Learned estimates of DFT results (not simulated directly):

Calculations on ordered LaGe0.5Si1.5 (space group Pmm2, No. 25) with ML-r2SCAN yield a ρλ along the most favorable axis of 10 ×10⁻¹⁶ Ω m².